# Machine-learning estimates for real and hypothetical materials (not simulated directly)

Calculations on ZnPa4O10 (space group I4/mmm) with ML-HSE06 yield an estimated band-gap energy of 0.00 eV. With ML-HSE06, we obtain for Cu(HSeO3)2·2H2O (space group P21/c) an estimated band-gap energy of 4.28 eV. Calculations on LiMn5V4Zn3O20 (space group P-1) with ML-HSE06 yield an estimated band-gap energy of 1.89 eV. Calculations on Na2ZnGeS4 (space group I-4) with ML-G0W0 with spin-orbit coupling yield an estimated band-gap energy of 4.43 eV.